Approximate values from a learned model (not first-principles results):

Within ML-r2SCAN and HSE06, monoclinic Sr(Se$_2$)$_2$ in P2$_1$/c is found to have a total IR intensity of 575 km/mol. orthorhombic Nb$_6$WMo$_5$ in Immm was studied in ML-r²SCAN, where its plasmonic FOM (−Re ε/Im ε) at 633 nm equals 0.2. orthorhombic Ce$_2$MnAlCuO$_7$ in Immm was studied in ML-r2SCAN+U, where its elastic modulus equals 191 GPa. tetragonal TiRhIrIn in I-4m2 was studied in ML-r²SCAN, where its predicted band gap with SOC equals 0.0 eV. orthorhombic ZrZnSiAl in Pmmm was studied in ML-r²SCAN, where its DOS at E$_F$ with SOC equals 0.34 per eV per atom. Within ML-r2SCAN+rVV10 shifted to the HSE06 gap, monoclinic Bi$_2$MgO$_4$ in C2/m is found to have a n(589 nm) of 2.3. Within ML-r²SCAN, YScZn12Cr2 in P4mm is found to have a universal anisotropic index of 0.3. monoclinic Cu$_2$MgSiPd$_2$S$_2$ in C2 was studied in ML-r²SCAN, where its F$_{vib}$(50 K) equals 36 meV/atom. orthorhombic NbRuS$_4$ in Pmn2$_1$ was studied in ML-r2SCAN+rVV10, where its K/G equals 1.8. Within ML-r²SCAN, AlPd2Ga2Mg in P-3m1 is found to have a R at λ = 450 nm of 58 %. Within ML-r2SCAN shifted to the HSE06 gap, trigonal K$_3$Ag(TeO$_4$)$_2$ in P-3m1 is found to have a RI at 589 nm (polarization ⊥ c) of 1.8. Within ML-r²SCAN, monoclinic MgZr$_3$ScP$_4$ in Cm is found to have an elastic modulus of 174 GPa. orthorhombic Zr$_2$TiNiIr$_2$O$_3$ in Amm2 was studied in ML-r²SCAN, where its DOS at E$_F$ equals 0.34 per eV per atom. Within ML-r²SCAN, UPt7Zn2 in C2/m is found to have a predicted band gap with SOC of 0.0 eV. monoclinic Sc$_4$Te$_5$As in C2/m was studied in ML-r²SCAN, where its T$_{lum}$ (film thickness 10 nm) equals 33 %. NaYSnO4 in Pnma was studied in ML-r²SCAN, where its predicted dE_g^dir/d ln V equals -5.0 eV.